Estimates, from a fitted model

Table. ML-estimated lattice parameter [Å].
vacancy-ordered double perovskite MoRb₂Br₆ is 10.27
Cu₂NiSi (space group Fm-3m) is 5.813
RbAs4IO6 (space group P6/mmm) is 5.171
GaFeV (space group P6₃/mmc) is 4.658
Tb3Ga1.6Fe0.1Se2.8S4.2 (space group P63) is 9.99
Zn3LiNbO6 (space group R-3c) is 6.76
Sm₂C₃N₆ (space group R-3c) is 8.64
CdLu₂Ge₂ (space group P4/mbm) is 7.47